Estimates, from a fitted model

Columns: ML-estimated static relative permittivity; ML-estimated Debye temperature Θ_D [K]
CuO6SeSr2 12.2 371
MgIn1.5B0.5O4 10.8 486
CrK22MgO15 9.0 282
Li2.7Cs0.3TaB0.076O4.115 11.6 395
LiNb3Rb4S10 13.5 201
Ca3Ga2CuCl2O6 9.4 371
Na2CoC4O4 4.81 341
Mg0.82Fe0.18O 10.9 800
F6NiRu 5.3 327
SbCoS4 22.5 294
FeHoS3 19.5 302
GdCo0.96Ca0.04O2.968 19.8 467
Ti0.95Mn0.05O2 (P4_2/mnm) 150 758
Be0.83Mg0.17O 8.0 1095
Cl6Li2PbPd 9.7 185
As8O13Rb2 8.3 238